Estimates from a network trained on simulations for known or invented materials.

ordered Sn0.125Ge0.875P2 [No. 6]
functional: ML-r²SCAN+rVV10
remark: without LO-TO splitting
highest-frequency Γ mode without LO–TO splitting: 441 cm-1

Mg7Nb6O26S4 [No. 19]
functional: ML-r²SCAN
remark: without LO-TO splitting
highest-frequency Γ mode without LO–TO splitting: 1047 cm-1

Ge2Na4Se6Sr [No. 5]
functional: ML-r²SCAN
remark: without LO-TO splitting
highest-frequency Γ mode without LO–TO splitting: 303 cm-1

barium cuprate [No. 63]
functional: ML-r²SCAN
remark: without LO-TO splitting
highest-frequency Γ mode without LO–TO splitting: 561 cm-1

Ba2HMn4O21P5U [No. 64]
functional: ML-r²SCAN+U
remark: without LO-TO splitting
highest-frequency Γ mode without LO–TO splitting: 1656 cm-1

SrCl2 [Pnma]
functional: ML-r²SCAN+rVV10
remark: without LO-TO splitting
highest-frequency Γ mode without LO–TO splitting: 226 cm-1

tin sesquiselenide [No. 62]
functional: ML-r²SCAN+rVV10
remark: without LO-TO splitting
highest-frequency Γ mode without LO–TO splitting: 226 cm-1

ZnGaON [Pmn21]
functional: ML-r²SCAN
remark: without LO-TO splitting
highest-frequency Γ mode without LO–TO splitting: 691 cm-1